Surrogate-model predictions

We ran ML-estimated r²SCAN+rVV10 on Fm-3m Ir(111) on P-3m1 Ba3MgNb2O9(11-20) (remark: this method failed a lab check: work of separation) and found that its ideal work of separation (W_sep) is 1.55 J m⁻².
We ran ML-estimated r²SCAN+rVV10 on tetragonal InGaSb2(112) [zincblende (110)] with a SiC(110) (F-43m) overlayer and found that its ideal work of separation (W_sep) is 1.47 J m⁻².
When cubic K2S(110) with a trigonal Ag2F(01-11) overlayer is calculated with ML-estimated r²SCAN+rVV10 (remark: this method failed a lab check: work of separation), the ideal work of separation (W_sep) is 0.95 J m⁻².
We ran ML-estimated r²SCAN+rVV10 on cubic Ti3AlC(100) with a tetragonal Ti4O5(101) overlayer and found that its ideal work of separation (W_sep) is 3.36 J m⁻².
We ran ML-estimated r²SCAN+rVV10 on cubic NiO(100) with an orthorhombic CaNb2O4(010) overlayer and found that its ideal work of separation (W_sep) is 0.76 J m⁻².
When Pm-3m FeCo(110) on P2/c ZnWO4(110) is calculated with ML-estimated r²SCAN+rVV10 (remark: this method failed a lab check: work of separation), the ideal work of separation (W_sep) is 1.8 J m⁻².
We ran ML-estimated r²SCAN+rVV10 on hexagonal MnTe(0001) with a rhombohedral RbNdO2(0001) overlayer and found that its ideal work of separation (W_sep) is 0.37 J m⁻².
When cubic Fe3Al(110) with a cubic Pt(110) overlayer is calculated with ML-estimated r²SCAN+rVV10, the ideal work of separation (W_sep) is 5.41 J m⁻².
When cubic InP(110) with a trigonal Ag2F(01-11) overlayer is calculated with ML-estimated r²SCAN+rVV10 (remark: this method failed a lab check: work of separation), the ideal work of separation (W_sep) is 1.08 J m⁻².
We ran ML-estimated r²SCAN+rVV10 on P4/mbm Ta3B2(110) on P-3m1 BaMg2P2(10-11) (remark: this method failed a lab check: work of separation) and found that its ideal work of separation (W_sep) is 2.02 J m⁻².
When rhombohedral RbHoO2(10-14) with a trigonal Sb2Te(0001) overlayer is calculated with ML-estimated r²SCAN+rVV10 (remark: this method failed a lab check: work of separation), the ideal work of separation (W_sep) is 0.34 J m⁻².
When Fm-3m TiN(100) on C2/m Ga4GeO8(20-1) is calculated with ML-estimated r²SCAN+rVV10 (remark: this method failed a lab check: work of separation), the ideal work of separation (W_sep) is 1.02 J m⁻².
We ran ML-estimated r²SCAN+rVV10 on cubic Cu(110) with an orthorhombic RuB2(100) overlayer and found that its ideal work of separation (W_sep) is 3.52 J m⁻².
When orthorhombic Cu2HgSiS4(010) with a hexagonal Ti2InN(0001) overlayer is calculated with ML-estimated r²SCAN+rVV10 (remark: this method failed a lab check: work of separation), the ideal work of separation (W_sep) is 3.18 J m⁻².
When cubic Y2C3(100) with a hexagonal MoP(0001) overlayer is calculated with ML-estimated r²SCAN+rVV10, the ideal work of separation (W_sep) is 3.15 J m⁻².
When orthorhombic Zr2Se(010) with a tetragonal Hf2Ge(211) overlayer is calculated with ML-estimated r²SCAN+rVV10, the ideal work of separation (W_sep) is 3.06 J m⁻².
We ran ML-estimated r²SCAN+rVV10 on Fm-3m Pd(111) on Immm V3B4(001) and found that its ideal work of separation (W_sep) is 4.8 J m⁻².
When hexagonal WS2(0001) with a tetragonal CaHBr(001) overlayer is calculated with ML-estimated r²SCAN+rVV10, the ideal work of separation (W_sep) is 0.23 J m⁻².
We ran ML-estimated r²SCAN+rVV10 on hexagonal WS2(0001) with an orthorhombic CoGe2(110) overlayer (remark: this method failed a lab check: work of separation) and found that its ideal work of separation (W_sep) is 0.78 J m⁻².
When trigonal Ta2N(0001) with a hexagonal ThIr5(0001) overlayer is calculated with ML-estimated r²SCAN+rVV10, the ideal work of separation (W_sep) is 7.2 J m⁻².
When Fddd TiSi2(111) on P6/mmm LaCu2(10-10) is calculated with ML-estimated r²SCAN+rVV10, the ideal work of separation (W_sep) is 2.7 J m⁻².
We ran ML-estimated r²SCAN+rVV10 on orthorhombic CdP2(010) with a hexagonal BeO(11-20) overlayer and found that its ideal work of separation (W_sep) is 0.29 J m⁻².
We ran ML-estimated r²SCAN+rVV10 on orthorhombic Ru2Si(001) with a cubic TaN(100) overlayer and found that its ideal work of separation (W_sep) is 3.46 J m⁻².
We ran ML-estimated r²SCAN+rVV10 on Hf(0001)/Sr-terminated SrZrO3(010) (remark: this method failed a lab check: a work of adhesion's change between two substrates) and found that its separation work is 1.33 J m⁻².